Surrogate-model predictions

At the ML-estimated r2SCAN+rVV10 level, Pm-3n Nb3Te(110) on I4/mcm Nb5Ge3(110) shows a work of separation of 4.85 J/m².